Estimates, from a fitted model

Each compound, then its ML-estimated lattice constant c [Å]
Rb₂NaYbCl₆ [No. 125] | 12.0
Cu2P3Rh3 [P42/nnm] | 5.8
ZrAg₂P₂ [No. 164] | 7.5
Nb₂SB₀.₁C₀.₉ [No. 194] | 12.5
Nd₄O₇S₃Si₂ [No. 141] | 9.9
HoTiSb [No. 139] | 12.8
CON [No. 129] | 7.0
NCr₂HoSi₂ [No. 123] | 6.1